A fitted model's guesses for materials that may not exist

Formula	Space group	Functional	max. piezo charge constant d (shear mode) [pC/N]
Cd1 Mg1 S2	I-42d, no. 122	ML-r²SCAN+rVV10 and r²SCAN	11.1
Pb1 Pt1 S6 Te1	P312, no. 149	ML-DFT-r2SCAN	48
B1 Li3 O5 Si1	Pna21, no. 33	ML-DFT-r2SCAN	6.8
Y3AgGeSe7	P63	ML-DFT-r2SCAN	66